Formula & Space group & Theory & Mean imaginary part of the interband dielectric function from 800 to 2500 nm \\
\hline
Ag2SrTaTi & I-4m2, #119 & ML-r2SCAN meta-GGA & 30 \\
AuSi4Ti4 & C2/m, #12 & ML-r2SCAN meta-GGA & 36 \\